Estimates, from a fitted model

Table. ML-estimated Knoop hardness [GPa].
Ag₅Te₃ is 0.449
Dy₃Co₁.₁Si₂.₉ is 8.2
MgSi₀.₈Ge₀.₂N₂Yb₀.₀₂O₀.₀₃ is 15.8
FeCoPdPt is 2.20
Ti0.852Nb0.232Co0.1374Al0.7786 is 6.4
Ag₃GeSe₁₀Sm₃Sr₃ is 2.27
ErGe₂Os₂ (No. 139) is 5.5
Er4Si9Zr13 is 8.3